Properties predicted by machine learning for materials that may not exist.

crystal	method	valence offset (film less substrate) [eV]
LiZnP(110)/Si(100) heterojunction	ML-r2SCAN+rVV10 with HSE06 band edges	-0.24